Neural-network predictions (not first-principles results).

Within ML-r2SCAN meta-GGA, CaAg₂Cu₂Ge₂ in R3̄m is found to have an ε_2^inter(0.75 eV) of 33.

Within ML-r²SCAN+rVV10, GaSnTe₃ in Cmc2₁ is found to have an ε_2^inter(0.75 eV) of 5.

LaFe₃B₂ in P6/mmm was studied in ML-r2SCAN meta-GGA, where its ε_2^inter(0.75 eV) equals 46.

Mg₅Zn₂GaCu₂Ni in P4/mmm was studied in ML-r2SCAN meta-GGA, where its ε_2^inter(0.75 eV) equals 63.

CaYPdIn in P4mm was studied in ML-r2SCAN meta-GGA, where its ε_2^inter(0.75 eV) equals 37.

Within ML-r²SCAN+rVV10, Sr₃HfN in Pm3̄m is found to have an ε_2^inter(0.75 eV) of 22.

Within ML-r2SCAN meta-GGA, Ti18Al28Zn3Ga8 in Fmm2 is found to have an ε_2^inter(0.75 eV) of 43.

Within ML-r2SCAN meta-GGA, Ca₂Mg₂AgAu₂Ge in P4̄m2 is found to have an ε_2^inter(0.75 eV) of 59.

Within ML-r2SCAN meta-GGA, Ti3Rh2Zn3 in P-62m is found to have an ε_2^inter(0.75 eV) of 59.

Within ML-r2SCAN meta-GGA, Sr2Mn2Al in Fmm2 is found to have an ε_2^inter(0.75 eV) of 36.

Within ML-r2SCAN meta-GGA, Zr₃IrZn₂ in Cmmm is found to have an ε_2^inter(0.75 eV) of 43.

Within ML-r2SCAN meta-GGA, Ti2TaRh3 in P4/mmm is found to have an ε_2^inter(0.75 eV) of 49.

NbMn₄W in F4̄3m was studied in ML-r2SCAN meta-GGA, where its ε_2^inter(0.75 eV) equals 60.

Within ML-r2SCAN meta-GGA, ScNi₂Si in I4/mmm is found to have an ε_2^inter(0.75 eV) of 24.

SrLa2MgCo in P4/mmm was studied in ML-r2SCAN meta-GGA, where its ε_2^inter(0.75 eV) equals 43.

Within ML-r2SCAN meta-GGA, Hf9Sc2Si2N5 in Pmc21 is found to have an ε_2^inter(0.75 eV) of 40.

RuCuSn4 in I4/mcm was studied in ML-r2SCAN meta-GGA, where its ε_2^inter(0.75 eV) equals 28.

Within ML-r2SCAN meta-GGA, ThBe₂ in P6/mmm is found to have an ε_2^inter(0.75 eV) of 56.

Within ML-r2SCAN meta-GGA, Ta₄Au₅In in P4/mmm is found to have an ε_2^inter(0.75 eV) of 45.

Sr₂Sc₃Sn₄Ge in P4̄m2 was studied in ML-r2SCAN meta-GGA, where its ε_2^inter(0.75 eV) equals 26.

Within ML-r2SCAN meta-GGA, Ag5Zn2Al2 in P-1 is found to have an ε_2^inter(0.75 eV) of 51.

Within ML-r2SCAN meta-GGA, VAl2 in I4/mmm is found to have an ε_2^inter(0.75 eV) of 20.

Sm₄Rh₇Pd₆ in Pmmn was studied in ML-r2SCAN meta-GGA, where its ε_2^inter(0.75 eV) equals 59.

Within ML-r2SCAN meta-GGA, Ca2DyIn2Ga3Ru in P3m1 is found to have an ε_2^inter(0.75 eV) of 36.

Within ML-r2SCAN meta-GGA, Y₃PdSi₃ in C2/m is found to have an ε_2^inter(0.75 eV) of 34.

La₂InSb₃Ir₅ in P6₃mc was studied in ML-r2SCAN meta-GGA, where its ε_2^inter(0.75 eV) equals 32.

MgAsRhGe in F4̄3m was studied in ML-r2SCAN meta-GGA, where its ε_2^inter(0.75 eV) equals 30.

La₂Rh₄PdAs₃ in P4̄m2 was studied in ML-r2SCAN meta-GGA, where its ε_2^inter(0.75 eV) equals 38.

Within ML-r2SCAN meta-GGA, Ca₂Rh₄AuY₃ in P4̄m2 is found to have an ε_2^inter(0.75 eV) of 46.

Within ML-r2SCAN meta-GGA, Zn12Ir16Rh3Au in P2/m is found to have an ε_2^inter(0.75 eV) of 65.

Sc2PdPt4Zn3 in P-4m2 was studied in ML-r2SCAN meta-GGA, where its ε_2^inter(0.75 eV) equals 49.

Within ML-r2SCAN meta-GGA, NiIrSe₆ in R3̄ is found to have an ε_2^inter(0.75 eV) of 33.